Crystal  Symmetry  Case  Theory  Remark  Result
amorphous Si56Te29S15  -  -  ML-r²SCAN  a learned potential made the glass  low-frequency dielectric constant 10.9
rhombohedral In$_{5}$Sr$_{2}$Ba$_{5}$  R$\bar{3}$m, rhombohedral  migration of the In vacancy, path: the easiest  ML-r²SCAN on a learned potential's paths  -  migration energy 1.04 eV
(11$\bar{2}$0) hexagonal Be$_{2}$Zr surface  P6$_{3}$/mmc, hexagonal  -  ML-r²SCAN  -  E$_{surf}$ 2.21 J/m^2
β-(In$_{0.125}$Ga$_{0.875}$)$_{2}$O$_{3}$/β-Al$_{1.25}$In$_{0.25}$Ga$_{0.5}$O$_{3}$ on a (001) β-Al$_{0.5}$In$_{0.25}$Ga$_{1.25}$O$_{3}$ substrate  -  -  an ML model of a dielectric-dependent hybrid + spin-orbit coupling  this method failed a lab check  ΔE$_{c}$ (second layer relative to the first layer) 0.79 eV
InP/InGaAs (In fraction 0.4375) on a (110) AlAs$_{0.5}$Sb$_{0.5}$ substrate  -  -  ML-HSE06 + spin-orbit coupling  this method failed a lab check  ΔE$_{v}$ (first layer relative to the second layer) -0.45 eV
Tl$_{2}$BeF$_{4}$(001) (Pnma) on InGaSb$_{2}$(100) (P$\bar{4}$m2) [zincblende (110)]  -  -  ML-r²SCAN+rVV10  this method failed a lab check  interfacial work of separation 0.35 J/m^2
amorphous B85Sr8Fe7 oxide  -  -  ML-r²SCAN+rVV10  a learned potential made the glass  density ρ 2.44 g/cm^3
pyrite-type MgO$_{2}$  -  N$_{O}$  ML-r²SCAN with HSE06 band edges  further charges may be stable  transition level ε(-/0) measured from the VBM 3.33 eV
Ge$_{0.1}$As$_{0.62}$Se$_{0.28}$ glass  -  -  ML-r²SCAN  a learned potential made the glass  low-frequency dielectric constant 13.0
amorphous Sb15Ga31Se48Ta6  -  -  ML-r²SCAN+rVV10  a learned potential made the glass  elastic modulus (E) 38.3 GPa
Cs2MnSnTe4  Fddd  -  ML-r²SCAN and r²SCAN+rVV10  -  ε$_{∞}$ 5.64
(10$\bar{1}$0) hexagonal OsIrAl$_{2}$Hf$_{7}$ surface  P$\bar{6}$m2, hexagonal  -  ML-r²SCAN  -  work function φ 4.01 eV
orthorhombic SnMgRaTe$_{4}$  Ama2, orthorhombic  -  ML-r²SCAN+rVV10  -  ΔE$_{f}$ -0.97 eV per atom
(111) tetragonal Sr$_{2}$Nb$_{2}$Ce surface  P4/nmm, tetragonal  -  ML-r²SCAN  -  work function φ 2.79 eV
KRaRhO3  C2/m  -  ML-HSE06  -  predicted band-gap energy 1.82 eV
orthorhombic InSiAs  Imm2, orthorhombic  Si$_{i}$ diffusion, ion charge: 3, path: the easiest  ML-HSE06 on a learned potential's paths  -  migration energy 0.67 eV